Machine-learning estimates, not calculations

P4/nmm AgLaOS(102) on F-43m InP(110) was studied in ML-estimated r2SCAN+rVV10, where its work of separation equals 0.79 J/m².
P21/m ZrTe3(001) on C2/m Ga4GeO8(001) was studied in ML-estimated r2SCAN+rVV10 (remark: this method failed a lab check: work of separation), where its work of separation equals 0.34 J/m².
cubic AuZn(110)/L12 CuAu3(100) was studied in ML-estimated r2SCAN+rVV10, where its work of separation equals 2.7 J/m².
Pm-3m ScRh3(100) on I4/m Ti5Se4(100) was studied in ML-estimated r2SCAN+rVV10, where its work of separation equals 2.79 J/m².
trigonal SrSb2O6(10-12)/scheelite-type CaZnF4(001) was studied in ML-estimated r2SCAN+rVV10, where its work of separation equals 1.2 J/m².
kesterite Cu2ZnSnS4(100)/cubic BeSe(110) was studied in ML-estimated r2SCAN+rVV10, where its work of separation equals 0.55 J/m².
Within ML-estimated r2SCAN+rVV10, δ-ZnCl2(100)/cubic ZrO2(111) is found to have a work of separation of 0.93 J/m².
Within ML-estimated r2SCAN+rVV10, fcc Pt(111)/rock-salt NaI(100) (remark: this method failed a lab check: work of separation) is found to have a work of separation of 0.76 J/m².
Within ML-estimated r2SCAN+rVV10, olivine-type Ca2GeO4(100)/triclinic HfZrO4(101) [baddeleyite (-101)] is found to have a work of separation of 2.06 J/m².
orthorhombic PtGe(001)/tetragonal AgAuF4(100) was studied in ML-estimated r2SCAN+rVV10 (remark: this method failed a lab check: work of separation), where its work of separation equals 1.98 J/m².
cubic RuAl(100)/monoclinic TaSb2(10-1) was studied in ML-estimated r2SCAN+rVV10, where its work of separation equals 3.87 J/m².
Ti(0001) on TiN(110) (rock salt structure) was studied in ML-estimated r2SCAN+rVV10 (remark: this method has passed no lab check, and failed one on pairs that react), where its work of separation equals 4.6 J/m².
Within ML-estimated r2SCAN+rVV10, R-3 CaMgC2O6(10-14) on Pnma GeSe(100) is found to have a work of separation of 0.36 J/m².
P6/mmm HfB2(10-11) on Pm-3m TbMg(111) was studied in ML-estimated r2SCAN+rVV10, where its work of separation equals 2.69 J/m².
cubic AlP(110)/cubic InSb(110) was studied in ML-estimated r2SCAN+rVV10, where its work of separation equals 0.88 J/m².
L10 MnPt(101)/rhombohedral AgInO2(11-20) was studied in ML-estimated r2SCAN+rVV10 (remark: this method failed a lab check: work of separation), where its work of separation equals 1.77 J/m².
tetragonal LaOCl(001)/cubic NaCl(100) was studied in ML-estimated r2SCAN+rVV10, where its work of separation equals 0.42 J/m².
Fm-3m InTe(100) on P42/m PdS(101) was studied in ML-estimated r2SCAN+rVV10 (remark: this method failed a lab check: work of separation), where its work of separation equals 1.03 J/m².
Within ML-estimated r2SCAN+rVV10, L12 ThRh3(100)/tetragonal CdGeAs2(100) (remark: this method failed a lab check: work of separation) is found to have a work of separation of 3.39 J/m².
Within ML-estimated r2SCAN+rVV10, cubic ScAl3(100)/tetragonal Sn(110) is found to have a work of separation of 1.69 J/m².
monoclinic Ni3Sn4(100)/C15 ZrW2(100) was studied in ML-estimated r2SCAN+rVV10, where its work of separation equals 4.25 J/m².
Within ML-estimated r2SCAN+rVV10, Pnma LaFeO3(100) on P-4m2 HgCdTe2(100) [zincblende (110)] is found to have a work of separation of 0.69 J/m².
rhombohedral BiAlO3(11-20)/hexagonal LiO(10-10) was studied in ML-estimated r2SCAN+rVV10, where its work of separation equals 0.53 J/m².
Within ML-estimated r2SCAN+rVV10, hexagonal LaZn5(0001)/tetragonal MgH2(101) (remark: this method failed a lab check: work of separation) is found to have a work of separation of 1.17 J/m².
hexagonal Pt2Ge(10-10)/tetragonal AgTcO4(101) was studied in ML-estimated r2SCAN+rVV10 (remark: this method failed a lab check: work of separation), where its work of separation equals 0.99 J/m².
Within ML-estimated r2SCAN+rVV10, cubic FeRh(100)/cubic HfO2(111) (remark: this method failed a lab check: work of separation) is found to have a work of separation of 1.83 J/m².
the TiSi2(001) (C54 structure)–W(110) interface was studied in ML-estimated r2SCAN+rVV10 (remark: this method has passed no lab check, and failed one on pairs that react), where its work of separation equals 4.72 J/m².
cubic SrHg(100)/C15 NdPt2(110) was studied in ML-estimated r2SCAN+rVV10, where its work of separation equals 2.38 J/m².
Within ML-estimated r2SCAN+rVV10, tetragonal TiGa3(112)/cubic CsBr(110) (remark: this method failed a lab check: work of separation) is found to have a work of separation of 0.32 J/m².
Within ML-estimated r2SCAN+rVV10, Pm-3m ZrIr3(110) on Pnma CaZrO3(100) (remark: this method failed a lab check: work of separation) is found to have a work of separation of 2.43 J/m².
Within ML-estimated r2SCAN+rVV10, bcc Cr(100)/tetragonal MoO2(101) is found to have a work of separation of 2.69 J/m².
Within ML-estimated r2SCAN+rVV10, cubic SrHg(111)/hexagonal Pt2Si3(0001) is found to have a work of separation of 1.71 J/m².